Approximate values: calculated results with some random noise added.

Within approximate r2SCAN meta-GGA, the vacancy formation energy for Ti migration by the vacancy mechanism in Ir (Fm-3m, fcc, on Ir's site, paired with a vacancy of Ir) comes to about 1.73 eV.
Question: For substitutional Sb on Ge or Si sites at the Si/Si0.75Ge0.25(001) heterointerface (1.66×10¹⁴/cm²) (remark: the alloy is an ordered stand-in), what is the energy of segregation to the interface from within Si0.75Ge0.25 in approximate HSE06 hybrid DFT? Answer: about 0.09 eV.
For the segregation energy at the most favorable site for Ba in the Cu matrix (T = 650 K), the approximate r2SCAN meta-GGA value is about -2.7 eV.
With the approximate r2SCAN+rVV10 with HSE06 band edges functional, the band offset CBM(SnF4) − CBM(RuS2) for SnF4(001)/RuS2(100) works out to -0.85 eV.
In the approximate r2SCAN meta-GGA description of Al on Zn's site next to interstitial H in zinc-blende ZnS (F-43m), the pairing energy for (Al_Zn–H_i)^2+ formed from Al_Zn^+ + H_i^+ (isolated defects minus complex) is about -0.9 eV.
Approximate HSE06 hybrid DFT Em (3D) for interstitial vanadium diffusion in zinc-blende gallium arsenide (+2 charge state, unpaired electrons: 3): about 1.82 eV.
We report the approximate r2SCAN meta-GGA free energy of grain boundary segregation for Mn in Au at 750 K as about -0.26 eV.
Within the approximate r2SCAN+rVV10 approximation, the unrelaxed work of adhesion for monolayer BiOBr on Hf(0001) takes the value 0.67 J/m2.
Question: For a Ca3PN(110)/Si2CN4(100) junction, what is the ideal work of separation (W_sep) in approximate r2SCAN+rVV10? Answer: about 2.06 J/m2.
With approximate r2SCAN meta-GGA, the migration barrier in the (0 0 1) plane for Zn migration by the interstitial mechanism in WS2 (P63/mmc, bulk 2H, charge 0) is about 0.9 eV.
Density functional theory with approximate HSE06 hybrid DFT puts the metastable E_CBM - E(0/+) for a vacancy of Sr next to interstitial H in tetragonal SrTiO3 (I4/mcm) (remark: sensitive to the host's soft mode; the perfect host can distort, which the reference lacks; the host may rearrange around v_Sr–H_i(+1)) at 2.42 eV.
